In place of calculations or measurements, all entries below give a machine-learned model's estimate of what the named method would yield. Some random noise has been added.

We consider a single Ge atom replacing Si directly beside B at an interstitial site in 4H-SiC, for which the ML-HSE06 binding energy (energy released when two neutral defects form a neutral pair) is about 0.7 eV.
Turning to Al on the Ge sublattice located at the Ge(001)/Ni2Si boundary (remark: an idealized interface), the ML-r2SCAN interface segregation energy (lowest-energy interface site minus semiconductor bulk site) amounts to about -0.6 eV.
With the ML-r2SCAN functional, the best-site segregation energy (interface minus semiconductor interior) for an extra Nb atom between lattice sites at the interface that SiGe(110) forms with PdSi (remark: an idealized interface) works out to -2.5 eV.
The ML-r2SCAN+rVV10 value of the relaxed separation work for the Ag(111)/B-ended aluminium diboride-type HfB2(0001) interface with H at a coverage of 3/4 ML (remark: this method has passed no lab check, and failed one on pairs that react) is 1.0 J/m².
Result for the Au(001)/V-ended aluminium diboride-type VB2(0001) boundary decorated with 5.4 atoms/nm² of Zr (remark: this method has passed no lab check, and failed one on pairs that react), ML-r2SCAN+rVV10 level, work of adhesion (energy per area to part the interface into relaxed surfaces, leaving the impurity where the energy is lower): about 4.1 J/m².
For the Co_i defect held at a vacancy whose nearest neighbours include one Sn in germanium, the interstitial binding energy (relative to the existing neutral cluster and a distant neutral interstitial, positive if bound) at the ML-HSE06 level of theory is about 3.1 eV.
Checked the ML-HSE06 interstitial detachment energy (cost of moving the added interstitial far from the cluster, all species neutral) for the defect in germanium made by adding one Li atom in an interstitial position to a vacancy decorated with four N on adjacent substitutional sites and got 2.1 eV.
As for W at an interstitial site at the Nb6C5/Si(111) interface (remark: an idealized interface), the segregation energy per dopant atom with ML-r2SCAN comes out at -3.08 eV.
For Bi at a site normally held by S and substitutional Sb on the Zn site side by side in ZnS (F-43m), ML-HSE06 gives the neutral binding energy (referenced to the two isolated neutral defects, positive if pairing is favoured) as about 3.83 eV.
Q: What is the ML-r2SCAN bulk-to-interface transfer energy (dopant energy at the best interface site minus that in the semiconductor) for a single Co interstitial at the buried interface of TiGe2-covered Si(111) (remark: an idealized interface)? A: -1.7 eV.
The ML-HSE06 data give the defect-pair binding energy (all species neutral, positive for attraction) for substitutional Be in the first coordination shell of an interstitial O atom in germanium as about 1.49 eV.
The predicted minimum segregation energy (interface minus semiconductor interior, at the most favourable site) for an extra W atom between lattice sites at the buried interface of La-covered Si(111) (remark: an idealized interface), using ML-r2SCAN, is -2.06 eV.
We consider Mn occupying one In site directly beside Ca at a site normally held by In in zinc-blende InP, for which the ML-HSE06 pair binding energy (neutral charge states, negative if unbound) is 0.5 eV.
As for the interface between W(110) and V-ended V3Si(001) (A15 structure) containing S impurities at 3.4e14 cm⁻² (remark: this method has passed no lab check, and failed one on pairs that react), the relaxed work of adhesion with ML-r2SCAN+rVV10 comes out at 2.9 J/m².
For the 1NN complex of an added Fe atom on top of the layer with an added S atom on top of the layer in monolayer WSe2, the ML-HSE06 pair binding energy (neutral charge states, negative if unbound) is about 2.4 eV.
Method: ML-r2SCAN; property: segregation energy (minimum dopant energy over interface sites minus its energy within the semiconductor); structure: one F atom in an interstitial position at an interface site in the Cd/SiGe(110) stack (remark: an idealized interface); value: -1.2 eV.
The entry for the Tl(0001)/Si2N2O(110) (sinoite structure) interface after the addition of F at 2.0 atoms per nm² (remark: not checked against measurements) records the ML-r2SCAN relaxed separation work (lower of the values for leaving the impurity on the film or on the substrate) as 0.75 J/m2.
Here the pair dissociation energy (energy needed to split the neutral pair into isolated neutral defects) for Si (Fd-3m) containing the Ru-on-Si substitution and an interstitial Ti atom as nearest neighbours is given by ML-HSE06 as 2.0 eV.
